Learned estimates of DFT results for possibly hypothetical materials (not first-principles results):

With ML-HSE06, we obtain for CdMnO6Se2 (P21/c) a birefringence Δn of 0.089.
Calculations on caesium diuranate (Cs2U2O7) (P21/c) with ML-HSE06 yield a predicted direct band gap of 3.61 eV.
Calculations on Ni3TeO6 (R3) with ML-r²SCAN+U yield a log-log slope of magnetic moment versus volume of 0.04.
Calculations on Sc2V2Fe17Cu2Si4 (P4/mmm) with ML-r2SCAN yield a spectral width of the hyperbolic regime of 0.000 eV.